Surrogate-model predictions

monoclinic HfO2, N at an O site paired with a missing O atom by ML-predicted HSE06 (remark: shallow levels aren't counted) → thermodynamic charge transition level (+1/0) from the valence band 4.04 eV